Neural-network predictions for known or invented materials (not simulated directly).

melt-quenched amorphous 96.4GeO2-3.6La2O3 (mol%) by ML-r2SCAN (remark: a learned potential made the glass) -> energy of formation (E_form) -2.19 eV/atom
amorphous As32Ge12Se22Te34 by ML-r2SCAN+D3 (remark: a learned potential made the glass) -> energy of formation (E_form) 0.04 eV/atom
amorphous As23Sb17Si9S37Se14 by ML-r2SCAN+D3 (remark: a learned potential made the glass) -> energy of formation (E_form) -0.21 eV/atom
melt-quenched amorphous Ge17Sb5Se58S20 by ML-r2SCAN+D3 (remark: a learned potential made the glass) -> energy of formation (E_form) -0.10 eV/atom
melt-quenched amorphous 25.8La2O3-37.7SiO2-36.5SrO (mol%) by ML-r2SCAN (remark: a learned potential made the glass) -> energy of formation (E_form) -3.38 eV/atom
melt-quenched amorphous 67.5TeO2-32.5Y2O3 (mol%) by ML-r2SCAN (remark: a learned potential made the glass) -> energy of formation (E_form) -2.41 eV/atom
melt-quenched amorphous As27Si6S67 by ML-r2SCAN+D3 (remark: a learned potential made the glass) -> energy of formation (E_form) -0.14 eV/atom
amorphous S15Sb26Se59 by ML-r2SCAN+D3 (remark: a learned potential made the glass) -> energy of formation (E_form) -0.08 eV/atom
amorphous Si93La5Sr2 oxynitride with 21% N by ML-r2SCAN (remark: a learned potential made the glass) -> energy of formation (E_form) -2.49 eV/atom
amorphous As17Si18Ga49S16 by ML-r2SCAN+D3 (remark: a learned potential made the glass) -> energy of formation (E_form) -0.37 eV/atom
melt-quenched amorphous 92.8SiO2-3.1Lu2O3-4.1MgO (mol%) by ML-r2SCAN (remark: a learned potential made the glass) -> energy of formation (E_form) -2.93 eV/atom
melt-quenched amorphous Ge39Sb8Te53 by ML-r2SCAN+D3 (remark: a learned potential made the glass) -> energy of formation (E_form) 0.05 eV/atom
amorphous Si30Ga19Sb2S49 by ML-r2SCAN+D3 (remark: a learned potential made the glass) -> energy of formation (E_form) -0.41 eV/atom
amorphous Si24Se76 by ML-r2SCAN+D3 (remark: a learned potential made the glass) -> energy of formation (E_form) -0.27 eV/atom
melt-quenched amorphous As21Te60Se19 by ML-r2SCAN+D3 (remark: a learned potential made the glass) -> energy of formation (E_form) 0.09 eV/atom
amorphous As13Si20S51Te16 by ML-r2SCAN+D3 (remark: a learned potential made the glass) -> energy of formation (E_form) -0.35 eV/atom